Estimated by a model fitted to DFT

ML-predicted r2SCAN+rVV10 predicts that P6/mmm AlB2(10-11) on I41/amd Sn(100) has a work of separation per unit area of 1.24 J/m².
ML-predicted r2SCAN+rVV10 gives the Fm$\bar{3}$m CaF$_2$(111)/Cmcm InBr(010) interface a work of separation per unit area of 0.25 J/m².
ML-predicted r2SCAN+rVV10 predicts that the P4/mmm PdHg(101)/P2$_1$/m TaS$_3$(10$\bar{1}$) interface has a work of separation per unit area of 0.63 J/m².
ML-predicted r2SCAN+rVV10 predicts that the Pm$\bar{3}$m FeNi$_3$(110)/P6/mmm TaB$_2$(10$\bar{1}$1) interface has a work of separation per unit area of 3.77 J/m².
ML-predicted r2SCAN+rVV10 gives the Fm$\bar{3}$m PbSe(110)/R3c BiAlO$_3$(11$\bar{2}$0) interface a work of separation per unit area of 0.73 J/m².
ML-predicted r2SCAN+rVV10 predicts that Fm-3m Th(100) on P42/mnm Ti2N(111) has a work of separation per unit area of 2.77 J/m².
ML-predicted r2SCAN+rVV10 predicts that the Fm$\bar{3}$m CaO(100)/Fm$\bar{3}$m CsF(100) interface has a work of separation per unit area of 0.33 J/m².
ML-predicted r2SCAN+rVV10 gives P63/mmc Ti2AlC(0001) on Fm-3m LaH2(111) a work of separation per unit area of 2.24 J/m².
ML-predicted r2SCAN+rVV10 predicts that the P6$_3$mc CdSe(11$\bar{2}$0)/P$\bar{1}$ HfZrO$_4$(001) [baddeleyite (001)] interface has a work of separation per unit area of 0.83 J/m².
ML-predicted r2SCAN+rVV10 predicts that the P6$_3$/m Sr$_3$GaN$_3$(10$\bar{1}$1)/P4$_2$/mnm TiO$_2$(100) interface has a work of separation per unit area of 0.98 J/m².
ML-predicted r2SCAN+rVV10 gives I4/mcm Hf2Ge(101) on I-4 ZnGa2S4(100) (remark: this method failed a lab check: work of separation) a work of separation per unit area of 1.52 J/m².
ML-predicted r2SCAN+rVV10 predicts that the I4/mcm Cr$_5$B$_3$(112)/Cmcm ScSi(001) interface has a work of separation per unit area of 3.5 J/m².
ML-predicted r2SCAN+rVV10 predicts that the Pm$\bar{3}$m YAg(100)/Immm K$_2$PtS$_2$(001) interface (remark: this method failed a lab check: work of separation) has a work of separation per unit area of 0.78 J/m².
ML-predicted r2SCAN+rVV10 predicts that the Pnma CaSnO$_3$(010)/Pbca PdSe$_2$(001) interface has a work of separation per unit area of 0.71 J/m².
ML-predicted r2SCAN+rVV10 predicts that the Pmmn Cu$_3$Al(021)/Fm$\bar{3}$m Ag(111) interface has a work of separation per unit area of 2.45 J/m².
ML-predicted r2SCAN+rVV10 predicts that the I4/mmm MoSi$_2$(001)/P4$_2$/ncm AuI(001) interface (remark: this method failed a lab check: work of separation) has a work of separation per unit area of 0.73 J/m².
ML-predicted r2SCAN+rVV10 predicts that Fm-3m TiN(100) on P63/mmc Ti3Al(10-10) has a work of separation per unit area of 3.17 J/m².
ML-predicted r2SCAN+rVV10 gives Fm-3m Ir(110) on Pm-3m LuPd(110) a work of separation per unit area of 4.7 J/m².
ML-predicted r2SCAN+rVV10 predicts that the I4$_1$/amd ThSiO$_4$(110)/I4$_1$/a ZrGeO$_4$(001) interface has a work of separation per unit area of 1.46 J/m².
ML-predicted r2SCAN+rVV10 gives the Pm$\bar{3}$m MgPd(100)/Pm$\bar{3}$m TiRe(110) interface a work of separation per unit area of 3.89 J/m².
ML-predicted r2SCAN+rVV10 predicts that the Fm$\bar{3}$m ThP(100)/P6$_3$/mmc Ru(0001) interface has a work of separation per unit area of 3.11 J/m².
ML-predicted r2SCAN+rVV10 gives the Ama2 Sr$_2$GeSe$_4$(100)/F$\bar{4}$3m AlP(110) interface a work of separation per unit area of 0.61 J/m².
ML-predicted r2SCAN+rVV10 predicts that Pca21 HfO2(100) on Fm-3m PbF2(111) has a work of separation per unit area of 1.18 J/m².
ML-predicted r2SCAN+rVV10 predicts that the Fm$\bar{3}$m Co$_2$FeSi(111)/P6$_3$/mmc Ti(0001) interface has a work of separation per unit area of 5.34 J/m².